Estimates from a network trained on simulations for materials that may not exist (not calculations)

Q: What does ML-r2SCAN+rVV10 give for C$_{10}$H$_6$Cl$_6$CoF$_2$ (space group P$\bar{1}$, no. 2)?
A: The predicted E$_g$^dir is 2.0 eV.

Task: estimate the ML-r2SCAN+rVV10 with HSE06 band edges result for I4/mcm CuAl2(211) on P63/mmc K3P(0001) (remark: this method failed a lab check).
Answer: barrier height Φ$_{Bp}$ 0.6 eV

Task: estimate the ML-r2SCAN+rVV10 with HSE06 band edges result for the rhombohedral RbLaS2(10-14)/cubic La2O3(110) heterojunction.
Answer: conduction-band offset (RbLaS$_2$ minus La$_2$O$_3$) -0.4 eV

Q: What does ML-r2SCAN+rVV10 give for ordered Sr$_{2.4}$Ca$_{1.6}$P$_3$ (space group I4/mcm, no. 140)?
A: The ν is 0.22.

Task: estimate the ML-r2SCAN+rVV10 shifted to the HSE06 gap result for GaNaCl$_3$ (space group P2$_1$/c, no. 14).
Answer: long-wavelength Δn 0.011

Task: estimate the ML-r2SCAN+rVV10 result for La$_5$Sb$_2$NCl$_2$ (space group P$\bar{4}$m2, no. 115).
Answer: root-mean-square Fermi velocity 3.5 ×10⁵ m/s

Task: estimate the ML-r2SCAN+rVV10 result for C$_7$H$_{11}$NO$_3$S (space group Cc, no. 9).
Answer: F$_{vib}$ including zero-point energy at 600 K 141 meV atom⁻¹

Task: estimate the ML-r2SCAN+rVV10 result for Pd$_3$K$_2$Te$_4$ (space group Fmmm, no. 69).
Answer: cell volume per atom 29 Å³/atom

Q: What does ML-r2SCAN+rVV10 with HSE06 band edges give for hexagonal Re (10$\bar{1}$0)/zinc-blende BN (110) (remark: this method failed a lab check)?
A: The barrier height Φ$_{Bp}$ is 2.7 eV.

Q: What does ML-r2SCAN meta-GGA give for GaIr$_2$SrSb (space group P4/nmm, no. 129)?
A: The mean acoustic wave velocity is 2.1 km s⁻¹.

Q: What does ML-r2SCAN+rVV10 give for AlBa$_2$SbTe$_5$ (space group Cmc2$_1$, no. 36) (T/K = 300)?
A: The wavenumber below which vibrational modes carry 50% of the heat current is 29 cm^-1.

Q: What does ML-r2SCAN+rVV10 give for GaAgCaBa (space group R3m, no. 160)?
A: The smallest principal value of unscreened ħω_p is 2.1 eV.

Q: What does ML-r2SCAN meta-GGA give for PtGeTe (space group Pca2$_1$, no. 29)?
A: The r²SCAN bandgap excluding SOC is 0.1 eV.

Q: What does ML-r2SCAN meta-GGA give for AgIn3 (space group Pnma)?
A: The ZPVE is 15 meV atom⁻¹.

Q: What does ML-r2SCAN meta-GGA give for Al$_2$Pd$_2$Sr (space group P4/nmm, no. 129)?
A: The smallest principal value of unscreened ħω_p is 3.6 eV.

Q: What does ML-r2SCAN meta-GGA give for GaAlTaCa$_2$SbO$_{10}$ (space group P1, no. 1)?
A: The F$_{vib}$ including zero-point energy at 1000 K is -198 meV atom⁻¹.

Task: estimate the ML-r2SCAN+U result for Sr3Po2SnO9 (space group P-3m1).
Answer: predicted SOC-corrected band gap 1.3 eV

Task: estimate the ML-r2SCAN+rVV10 result for melt-quenched amorphous Sn$_{0.29}$Zr$_{0.28}$Ga$_{0.24}$In$_{0.19}$O$_{1.785}$ (remark: a learned potential made the glass).
Answer: mean cation coordination number 5.7

Task: estimate the ML-r2SCAN+U result for Cr$_3$NbBa$_4$B$_6$O$_{20}$ (space group I4/mmm, no. 139).
Answer: largest phonon band gap 185 cm^-1

Task: estimate the ML-r2SCAN+rVV10 with HSE06 band edges result for CsCl-type HoMg (100)/chalcopyrite MgGeP$_2$ (110) (remark: this method failed a lab check; 4f levels left out).
Answer: barrier height Φ$_{Bp}$ 1.4 eV

Task: estimate the ML-r2SCAN meta-GGA result for Ni$_9$Co$_4$In$_8$Ti$_{18}$C$_{18}$ (space group P1, no. 1).
Answer: Young's modulus (Y) 239 GPa

Q: What does ML-r2SCAN meta-GGA give for Al$_3$V$_2$Nb$_3$ (space group P6$_3$/mcm, no. 193)?
A: The cohesive energy is 5.2 eV atom⁻¹.

Task: estimate the ML-r2SCAN meta-GGA result for Yb2Ag3ZnGa4 (space group P-4m2).
Answer: imaginary part of the interband dielectric function at 0.75 eV 53

Q: What does ML-HSE06 hybrid DFT give for Na3TaSe2S2 (space group Cmm2)?
A: The predicted E$_g$^dir is 3.6 eV.

Task: estimate the ML-r2SCAN meta-GGA result for Al$_4$Cu$_4$La$_3$ (space group P$\bar{6}$m2, no. 187).
Answer: σ$_{abs}$/V for a small spherical nanoparticle in water at λ = 700–1350 nm 5.8 μm²/μm³

Q: What does ML-r2SCAN meta-GGA give for a neutral N vacancy in Hf3TiN4 (space group Pm-3m)?
A: The net magnetic moment of the vacancy supercell relative to the pristine supercell is 0.00 μ_B.

Q: What does ML-r2SCAN meta-GGA give for Pt$_2$Sn$_4$Al$_5$MgBa$_2$ (space group I4mm, no. 107)?
A: The ν is 0.29.

Task: estimate the ML-r2SCAN+rVV10 result for SnTlK$_3$S$_4$ (space group P2$_1$/c, no. 14).
Answer: cell volume per atom 30 Å³/atom

Task: estimate the ML-r2SCAN+rVV10 result for LuYO2(O2) (space group Cm).
Answer: E(VB) − E(VB−1) 0.07 eV

Q: What does ML-r2SCAN meta-GGA give for Ca7Cu12Sn6Sb2Rh11 (space group C2/m)?
A: The imaginary part of the interband dielectric function at 2 eV is 15.

Q: What does ML-r2SCAN+rVV10 shifted to the HSE06 gap give for W$_3$TeS$_5$ (space group P$\bar{1}$, no. 2)?
A: The refractive-index anisotropy at 589 nm is 1.4.

Q: What does ML-r2SCAN+rVV10 give for C$_2$H$_6$AlBr$_3$Hg (space group Pbcm, no. 57)?
A: The F$_{vib}$ including zero-point energy at 298 K is 124 meV atom⁻¹.